Pt on Mg's site in Mg3SeS2 [Immm] (in the growth that favours it most) was studied in ML-r2SCAN with HSE06 band edges (remark: further charges may be stable), where its ΔH_f (E_F = E_VBM + E_g/2) equals 1.41 eV.
P on S's site in AuCsCdSiS4 [Pm] (in the growth that favours it most) was studied in ML-r2SCAN with HSE06 band edges (remark: further charges may be stable), where its ΔH_f (E_F = E_VBM + E_g/2) equals 1.51 eV.
Within an ML model of the study of a defect (r2SCAN+rVV10, against HSE06's band edges, with one trapped carrier's self-interaction removed), an interstitial H atom (H_i) in Ca3BiI3 [Pmmm] (remark: further charges may be stable) is found to have a formation energy of the defect with the Fermi level at mid-gap, under growth conditions that favour it of 1.24 eV.
Within an ML model of the study of a defect (r2SCAN+rVV10, against HSE06's band edges, with one trapped carrier's self-interaction removed), a substitutional Si impurity at the P site (Si_P) in SnP2N4 [Pna2_1] (remark: further charges may be stable) is found to have a formation energy of the defect with the Fermi level at mid-gap, under growth conditions that favour it of 0.44 eV.
A substitutional Al impurity at the Te site (Al_Te) in CsRb2VTe4 [P2_12_12_1] was studied in an ML model of the study of a defect (r2SCAN+rVV10, against HSE06's band edges) (remark: further charges may be stable), where its formation energy of the defect with the Fermi level at mid-gap, under growth conditions that favour it equals 2.84 eV.
A substitutional Al impurity at the B site (Al_B) in BN (boron nitride) [F-43m] (in the growth environment that most promotes this defect) was studied in ML-r2SCAN with HSE06 band edges (remark: further charges may be stable), where its ΔH_f (E_F = E_VBM + E_g/2) equals 3.75 eV.
An interstitial H atom (H_i) in ScIn7N8 [P3m1] was studied in an ML model of the study of a defect (r2SCAN, against HSE06's band edges) (remark: further charges may be stable), where its formation energy of the defect with the Fermi level at mid-gap, under growth conditions that favour it equals 0.03 eV.
A substitutional Se impurity at the P site (Se_P) in Sr2CaP2 [Ibam] (in the growth environment that most promotes this defect) was studied in ML-r2SCAN+rVV10 with HSE06 band edges (remark: further charges may be stable), where its ΔH_f (E_F = E_VBM + E_g/2) equals 0.43 eV.
Interstitial Cs (Cs_i) in CsOH (cesium hydroxide) [Cmc2_1] (in the growth environment that most promotes this defect) was studied in ML-r2SCAN with HSE06 band edges (remark: further charges may be stable), where its ΔH_f (E_F = E_VBM + E_g/2) equals 1.04 eV.
Within ML-r2SCAN with HSE06 band edges, La on Ba's site in Ba2GaNbO6 [Fm-3m] (in the growth that favours it most) (remark: further charges may be stable) is found to have a ΔH_f (E_F = E_VBM + E_g/2) of -0.86 eV.
An O vacancy (V_O) in La2MgHfO6 [P2_1/c] (in the growth environment that most promotes this defect) was studied in ML-r2SCAN with HSE06 band edges (remark: further charges may be stable), where its ΔH_f (E_F = E_VBM + E_g/2) equals -0.41 eV.
Antisite Sc on the Cu sublattice (Sc_Cu) in CuScSe2 [P3m1] (in the growth environment that most promotes this defect) was studied in ML-r2SCAN with HSE06 band edges (remark: further charges may be stable), where its ΔH_f (E_F = E_VBM + E_g/2) equals 2.17 eV.
Within ML-r2SCAN with HSE06 band edges, antisite O on the N sublattice (O_N) in γ-tantalum oxynitride (in the growth environment that most promotes this defect) (remark: further charges may be stable) is found to have a ΔH_f (E_F = E_VBM + E_g/2) of -0.84 eV.
Within an ML model of the study of a defect (r2SCAN+rVV10, against HSE06's band edges, with one trapped carrier's self-interaction removed), a substitutional Tb impurity at the Y site (Tb_Y) in YVO4 (yttrium orthovanadate) [I4_1/amd] (remark: further charges may be stable) is found to have a formation energy of the defect with the Fermi level at mid-gap, under growth conditions that favour it of 0.10 eV.
Samarium replacing silver in AgNaO [I4/mmm] (growth conditions giving the lowest defect formation energy) was studied in ML-r2SCAN+rVV10 with HSE06 band edges (remark: further charges may be stable), where its ΔH_f (E_F = E_VBM + E_g/2) equals 5.05 eV.
A Ti vacancy (V_Ti) in TiZrO4 [Cm] (in the growth environment that most promotes this defect) was studied in ML-r2SCAN with HSE06 band edges (remark: further charges may be stable), where its ΔH_f (E_F = E_VBM + E_g/2) equals 3.90 eV.
Within ML-r2SCAN+rVV10 with HSE06 band edges, C on P's site in InP2S4Cl [C2/m] (in the growth that favours it most) (remark: further charges may be stable) is found to have a ΔH_f (E_F = E_VBM + E_g/2) of 1.85 eV.
Within ML-r2SCAN with HSE06 band edges, a substitutional Al impurity at the Zn site (Al_Zn) in BaZnO2 (barium zincate) [P3_121] (in the growth environment that most promotes this defect) (remark: further charges may be stable) is found to have a ΔH_f (E_F = E_VBM + E_g/2) of -0.64 eV.
A substitutional N impurity at the O site (N_O) in KPO3 (potassium metaphosphate) [P2_1/c] (in the growth environment that most promotes this defect) was studied in ML-r2SCAN with HSE06 band edges (remark: further charges may be stable), where its ΔH_f (E_F = E_VBM + E_g/2) equals 1.16 eV.
Interstitial H in BaSiP2 [I-42d] was studied in an ML model of the study of a defect (r2SCAN, against HSE06's band edges) (remark: further charges may be stable), where its formation energy of the defect with the Fermi level at mid-gap, under growth conditions that favour it equals 1.15 eV.
An interstitial C atom (C_i) in Ge2SiAs3 [P-3m1] was studied in an ML model of the study of a defect (r2SCAN+rVV10, against HSE06's band edges) (remark: further charges may be stable), where its formation energy of the defect with the Fermi level at mid-gap, under growth conditions that favour it equals 3.57 eV.
Within an ML model of the study of a defect (r2SCAN, against HSE06's band edges), a substitutional As impurity at the S site (As_S) in BaZnS2 [Pnma] (remark: further charges may be stable) is found to have a formation energy of the defect with the Fermi level at mid-gap, under growth conditions that favour it of 0.95 eV.
Within ML-r2SCAN with HSE06 band edges, interstitial O (O_i) in BaZn2(TaO4)2 [P2_1/c] (in the growth environment that most promotes this defect) (remark: further charges may be stable) is found to have a ΔH_f (E_F = E_VBM + E_g/2) of 1.82 eV.
F on O's site in CaSiO3 [C2/c] (in the growth that favours it most) was studied in ML-r2SCAN with HSE06 band edges (remark: further charges may be stable), where its ΔH_f (E_F = E_VBM + E_g/2) equals 0.32 eV.
Interstitial B in MgHg4Te5 [I-4m2] was studied in an ML model of the study of a defect (r2SCAN+rVV10, against HSE06's band edges) (remark: further charges may be stable), where its formation energy of the defect with the Fermi level at mid-gap, under growth conditions that favour it equals 2.15 eV.
Within ML-r2SCAN+rVV10 with HSE06 band edges, a Zr vacancy (V_Zr) in AgZrP2S6 [P-31c] (in the growth environment that most promotes this defect) (remark: further charges may be stable) is found to have a ΔH_f (E_F = E_VBM + E_g/2) of 1.01 eV.
A substitutional Zr impurity at the La site (Zr_La) in LaBO3 (lanthanum borate) [P2_1/m] (in the growth environment that most promotes this defect) was studied in ML-r2SCAN with HSE06 band edges (remark: further charges may be stable), where its ΔH_f (E_F = E_VBM + E_g/2) equals 0.53 eV.
A substitutional Bi impurity at the Te site (Bi_Te) in TeO2 (tellurium dioxide) [P2_12_12_1] (in the growth environment that most promotes this defect) was studied in ML-r2SCAN with HSE06 band edges (remark: further charges may be stable), where its ΔH_f (E_F = E_VBM + E_g/2) equals 0.55 eV.
A Zn vacancy (V_Zn) in MgZnS2 [P-4m2] (in the growth environment that most promotes this defect) was studied in ML-r2SCAN+rVV10 with HSE06 band edges (remark: further charges may be stable), where its ΔH_f (E_F = E_VBM + E_g/2) equals 1.78 eV.
A substitutional Se impurity at the C site (Se_C) in Li7Al8AgC8 [Amm2] was studied in an ML model of the study of a defect (r2SCAN, against HSE06's band edges) (remark: further charges may be stable), where its formation energy of the defect with the Fermi level at mid-gap, under growth conditions that favour it equals 3.43 eV.
A Ge vacancy (V_Ge) in GeSiS [P222_1] (in the growth environment that most promotes this defect) was studied in ML-r2SCAN+rVV10 with HSE06 band edges (remark: further charges may be stable), where its ΔH_f (E_F = E_VBM + E_g/2) equals 1.89 eV.
Within ML-r2SCAN with HSE06 band edges, interstitial O (O_i) in ScAsO4 (scandium arsenate) [Cmcm] (in the growth environment that most promotes this defect) (remark: further charges may be stable) is found to have a ΔH_f (E_F = E_VBM + E_g/2) of 3.16 eV.